Calculated results with some random noise added

Crystal & Space group & System & Method & Remark & Result \\
\hline
HfO2 & Pca21 & complex of nitrogen at an oxygen site and tantalum at a hafnium site & approximate HSE06 & some electrons of N_O–Ta_Hf(-5) may be the host's own; N_O–Ta_Hf(-5) may not be converged; some electrons of N_O–Ta_Hf(-6) may be the host's own; N_O–Ta_Hf(-6) may not be converged & ε(-5/-6) − E_V 6.01 eV \\
wurtzite GaN & - & Li replacing a Ga atom beside Al in place of one Ga atom & approximate HSE06 & - & E(0/-1) − E_VBM 0.44 eV \\
α-Al2O3 & - & nearest-neighbor pair of a Zn_Al substitution and a Ge_Al substitution & approximate HSE06 & - & transition level above valence band (+1/0) 0.48 eV \\
InGaZnO4 & P2/m & 1NN complex of Sn substituting for In with the W_In substitutional defect, an ordered alloy & approximate HSE06 & - & +3/+2 level relative to the VBM 2.2 eV \\
HfZrO4 & Pc & Al_Zr-La_Hf complex, an ordered alloy & approximate HSE06 & the host may rearrange around Al_Zr–La_Hf(0) & transition level above valence band (0/-2) 1.65 eV \\